crystal	space group	system	functional	remark	result
VRh deposited on AlGaAs₂(110)	-	-	ML-r2SCAN with HSE06 band edges	this method failed a lab check	Schottky barrier to the conduction band 0.85 eV
NbSbO₄	Pna2₁	neutral O-site vacancy (VO), at the O-rich extreme	ML-r2SCAN	-	defect formation enthalpy ΔHf 4.47 eV
a-Hf₀.₅₆La₀.₃₉Y₀.₀₅O₀.₇₁₂N₀.₇₁₂	-	-	ML-r2SCAN+rVV10	a learned potential made the glass	Young's modulus of elasticity 108 GPa
cubic SrTe(100) on top of cubic Si(110), lattice match 2	-	-	ML-r2SCAN+rVV10 with HSE06 band edges	-	VBM of SrTe relative to Si -0.89 eV